C8H8CoN4O2S2 (P2_1/c, monoclinic) by ML-r2SCAN+rVV10, quasi-harmonic to first order → mean linear thermal expansion at 300 K by r2SCAN 18.6 10⁻⁶/K
CaAu8Ga2 (C2/m, monoclinic) by ML-r²SCAN → mean linear thermal expansion at 300 K 18.8 ppm/K
Al3MoN4 (Pm-3m, cubic) by ML-r²SCAN → mean linear thermal expansion at 300 K 7.2 ppm/K
Co2Fe (I4/mmm) by ML-r2SCAN, quasi-harmonic to first order → mean linear thermal expansion at 300 K by r2SCAN 9.3 10⁻⁶/K
La3YW4B16 (Pm) by ML-r2SCAN, quasi-harmonic to first order → mean linear thermal expansion at 300 K by r2SCAN 5.3 10⁻⁶/K
In3AlP4 (I-42m) by ML-r²SCAN → mean linear thermal expansion at 300 K 4.6 ppm/K
Ca5Mg4Zn (P4/mmm) by ML-r2SCAN, quasi-harmonic to first order → mean linear thermal expansion at 300 K by r2SCAN 20.2 10⁻⁶/K
actinium nitride (P6_3mc, hexagonal) by ML-r²SCAN → mean linear thermal expansion at 300 K 4.9 ppm/K
TmZr6N8 (I422, tetragonal) by ML-r²SCAN → mean linear thermal expansion at 300 K 7.0 ppm/K
Fe4Ni3Cu (I4/mmm, tetragonal) by ML-r2SCAN, quasi-harmonic to first order → mean linear thermal expansion at 300 K by r2SCAN 12.0 10⁻⁶/K
Ti5Sn2N3 (R-3m, rhombohedral) by ML-r²SCAN → mean linear thermal expansion at 300 K 9.2 ppm/K
AlNbO3 (Pmn21) by ML-r2SCAN, quasi-harmonic to first order → mean linear thermal expansion at 300 K by r2SCAN 2.4 10⁻⁶/K
Ba4Au3W20 (Pm-3n, cubic) by ML-r2SCAN, quasi-harmonic to first order → mean linear thermal expansion at 300 K by r2SCAN 6.1 10⁻⁶/K
YbCr2B5C (C2/m, monoclinic) by ML-r2SCAN, quasi-harmonic to first order → mean linear thermal expansion at 300 K by r2SCAN 6.1 10⁻⁶/K
LaAlO3 (Pnma) by ML-r2SCAN, quasi-harmonic to first order → mean linear thermal expansion at 300 K by r2SCAN 7.9 10⁻⁶/K
C2H5N11O2 (P-1, triclinic) by ML-r²SCAN → mean linear thermal expansion at 300 K 23.4 ppm/K